Machine-learning estimates, not calculations

Formula, Symmetry, System, Theory, Remark, Result
wurtzite GaN, P63mc, Ti on Ga's site next to interstitial F, ML-predicted HSE06 hybrid DFT, shallow levels aren't counted, donor level (+/0) above E_v 0.25 eV
wurtzite AlN, P63mc, W on Al's site next to Y on Al's site, ML-predicted HSE06 hybrid DFT, -, "binding energy of the complex for p-type limit, E_F = E_v (positive means attraction) -0.05 eV"
hafnon (HfSiO4), -, (Zr_Si + Va_Hf) complex, ML-HSE06 hybrid DFT, -, "binding energy of the complex for p-type limit, E_F = E_v (positive means attraction) 0.88 eV"
ordered crystalline InGaZnO4, -, "sulfur diffusing interstitially, doubly negative", surrogate r2SCAN meta-GGA, -, migration barrier 1.13 eV
4H-SiC, -, (B_C + In_Si) complex, ML-HSE06 hybrid DFT, -, binding energy of the complex for B_C^- + In_Si^- ⇌ (B_C-In_Si)^2- (positive means attraction) -0.85 eV
beta-Ga2O3, -, (Si_O + Sr_Ga) complex, ML-estimated HSE06 hybrid DFT, shallow levels aren't counted, double acceptor level (-/2-) above E_v 3.98 eV
monoclinic ZrO2, -, (N_O + Sn_Zr) complex, ML-HSE06 hybrid DFT, shallow levels aren't counted, triple donor level (3+/2+) above E_v 1.7 eV
BN, F-43m, F on N's site next to Zr on B's site, ML-estimated HSE06 hybrid DFT, -, "binding energy of the complex for n-type limit, E_F = E_c (positive means attraction) 4.11 eV"